# A fitted model's guesses for materials that may not exist (not simulated directly)

When the As(0001)/monolayer HfS2 junction is calculated with ML-r²SCAN+rVV10 with HSE06 band edges (remark: this method failed a lab check), the electron Schottky barrier is 0.24 eV.

When the (100) face of Hg2GeSe4 (space group #62) is calculated with ML-r²SCAN, the valence band maximum below the vacuum level is 5.73 eV.

We ran ML-r²SCAN+rVV10 on a-Ti10Se72S18 (remark: a learned potential made the glass) and found that its dens. is 3.85 g cm⁻³.

When the interface between Cr(110) and Na2O(110) (antifluorite type) is calculated with ML-r²SCAN+rVV10 with HSE06 band edges, the electron Schottky barrier is 0.09 eV.

When amorphous Hf52Al37Si11 oxide is calculated with ML-r²SCAN (remark: a learned potential made the glass), the static dielectric constant ε0 is 13.3.

We ran ML-HSE06 + spin-orbit coupling on the In0.9375Al0.0625As0.9375Sb0.0625–InP heterointerface (substrate: GaSb(001)) (remark: this method failed a lab check) and found that its ΔEv (In0.9375Al0.0625As0.9375Sb0.0625 relative to InP) is 0.27 eV.

When a solid solution of platinum in rhodium at a temperature of 650 K is calculated with ML-r²SCAN, the Gibbs free energy of grain boundary segregation is -0.22 eV.

We ran ML-r²SCAN on NbPtGa (space group P-6m2) and found that its Drude plasma energy ħΩ_p is 3.97 eV.

When the interface between Mg(0001) and ZnGa2O4(001) (spinel type) is calculated with ML-r²SCAN+rVV10 with HSE06 band edges, the electron Schottky barrier is 0.05 eV.

When ErPt2 on 3C-SiC(001) is calculated with ML-r²SCAN, the interfacial energy is 1.12 J/m².

We ran ML-HSE on Al(Ac) in AcLaGa2WN6 (space group #8) (remark: further charges may be stable) and found that its (+1/0) donor level above the valence band is 0.38 eV.

When the Ti(10-10)/monolayer SnS2 junction is calculated with ML-r²SCAN+rVV10, the work of adhesion W_adh for rigid separation is 8.89 J/m².

When Sn3CrO8 (space group #166) is calculated with ML-r²SCAN+U+rVV10, the electron effective mass m* is 7.6 m_0.

When Cs6Mn3As4P2 (space group #72) is calculated with ML-r²SCAN, the shear modulus of elasticity is 9.2 GPa.

We ran ML-r²SCAN on an Os contact on InGaAs2(110) and found that its interfacial energy is 1.75 J/m².

We ran ML-HSE06 + spin-orbit coupling on the ZnCdSe (Zn fraction 0.6875)–Zn0.5625Cd0.4375Se0.75Te0.25 heterointerface (substrate: GaAs(001)) (remark: this method failed a lab check) and found that its ΔEv (Zn0.6875Cd0.3125Se relative to Zn0.5625Cd0.4375Se0.75Te0.25) is -0.48 eV.

We ran an ML model of a learned potential on amorphous 74SiO2-26MgO (mol%) and found that its dens. is 2.35 g cm⁻³.

We ran ML-r²SCAN+rVV10 on a-Ge40Te22S38 (remark: a learned potential made the glass) and found that its energy of formation is -0.12 eV per atom.

When the (001) surface of CsIn3Ge (space group I4mm) is calculated with ML-r²SCAN+rVV10, the work function is 2.32 eV.

We ran ML-r²SCAN with HSE06 band edges on a PtCoO2 contact on β-Ga2O3(010) (remark: this method failed a lab check) and found that its electron Schottky barrier is 1.33 eV.

We ran ML-r²SCAN+rVV10, averaged at 300 K on Tl2GeCl2F4 (space group #12) and found that its average hole effective mass is 1.52 m_0.

When the hexagonal YCu5(10-10)/tetragonal HgCdTe2(001) [zincblende (100)] interface is calculated with ML-r²SCAN+rVV10 (remark: this method failed a lab check), the ideal work of separation is 1.71 J/m².

We ran ML-r²SCAN on LaY3N4 (space group #225) and found that its high-frequency dielectric constant ε∞ is 9.8.

When amorphous 35.8ZnO-15.6Ga2O3-30.1GeO2-18.5SiO2 (mol%) is calculated with ML-r²SCAN with HSE06's shift (remark: a learned potential made the glass; this method failed a lab check), the estimated Tauc-plot optical bandgap is 3.69 eV.